BiCO3 in P42/nnm / ML-r2SCANh (remark: without LO-TO splitting) / highest phonon wavenumber at q = 0 (without LO–TO splitting): 1494 cm⁻¹
Li2Cu2ZrS4 in Pc / ML-r²SCAN / shear modulus of elasticity: 26.0 GPa
Na3VO4 in Pnma / ML-r²SCAN (remark: without LO-TO splitting) / highest phonon wavenumber at q = 0 (without LO–TO splitting): 903 cm⁻¹
AgCuAl2O4 in P-6m2, Mg on Al's site, in the growth that favours it most / ML-r2SCAN with HSE06 band edges (remark: further charges may be stable) / E_form (E_F at midgap): -0.08 eV
Al(110)–1L-TiS3 interface / ML-r2SCAN+rVV10 / unrelaxed work of separation W_sep: 2.09 J m-2
BL Nb2CuS4 / ML-r2SCAN+rVV10 (remark: this method failed a lab check) / work of separation: 0.404 J m-2
Ta3LiO8 in P21/c, Pd on the Ta site / an ML model of the study of a defect (r2SCAN, against HSE06's band edges) (remark: further charges may be stable) / formation energy of the defect with the Fermi level at mid-gap, under growth conditions that favour it: 1.66 eV
GaAs/Al0.25Ga0.75As0.875Sb0.125 interface, pseudomorphic on AlAs0.6Sb0.4(001) / ML-HSE06 + SOC (remark: this method failed a lab check) / conduction band offset ΔE_c (positive if lower in the first layer): 0.21 eV
KTa(AsO4)2 in P-3 / ML-HSE06 / predicted energy band gap: 5.13 eV
Cr3NpNa8Si2S14 in P212121, neutral Cr vacancy, Cr-rich / ML-r²SCAN / formation energy: 3.38 eV
AlMg4C2N in P3m1, neutral N vacancy, N-rich / ML-r²SCAN / formation energy: 3.56 eV
Ru2SiS6 in Ibam / ML-r2SCANh / optical dielectric constant: 10.5
Sn3Zn3WO6(AsO4)2 in P321 / ML-HSE06 / predicted energy band gap: 3.61 eV
ZrAl2O5 in Pmmn, Cr on the Zr site / ML-r2SCAN with HSE06 band edges (remark: further charges may be stable) / (0/+) charge transition level above the VBM: 1.36 eV
Ag(111) on Ga2O3(11−20) (corundum structure) / ML-r2SCAN+rVV10 (remark: this method failed a lab check) / work of separation: 0.86 J m-2
Ca2(SO4)3 in R-3 / ML-r2SCAN+U / effective mass of electrons: 9.2 m_e
SnCdAg2Se3S in Cm / ML-GW (G₀W₀@HSE06) / predicted energy band gap: 1.04 eV
nitrogen in R-3m / ML-r2SCAN+rVV10, quasi-harmonic to first order / mean linear thermal expansion coefficient at 300 K from r2SCAN: 32.9 ppm/°C
Rh2Mn9Te9 in P-3m1 / ML-r²SCAN / Drude plasma frequency: 1.70 eV
HfCrAgS4 in Imma / ML-r²SCAN / hole mass: 0.86 m_e
melt-quenched amorphous As52Te29Ge19 / ML-r2SCAN+rVV10 (remark: a learned potential made the glass) / energy of formation ΔE_f: 0.10 eV per atom
VGdOS in P4/nmm / ML-r²SCAN / formation energy: -2.39 eV per atom
Cu5SbCl12 in C2/m / ML-r2SCAN+rVV10 / predicted energy band gap: 0.00 eV
Mo(100)–1L-SnSe interface / ML-r2SCAN+rVV10 / unrelaxed work of separation W_sep: 4.35 J m-2